Surrogate-model predictions for real and hypothetical materials.

| compound | symmetry | system | method | predicted surface band gap [eV] |
|---|---|---|---|---|
| Ag₃PS₄ | Pmn2₁ | (010) facet | ML-r²SCAN | 1.53 |
| RaMgH4 | C2/c | (110) surface | ML-r²SCAN | 3.10 |
| Mo2VO6 | P42/mnm | (001) surface | ML-r²SCAN | 0.65 |
| Na₂(OH)Br | P2₁/m | (012) facet | ML-r²SCAN | 4.32 |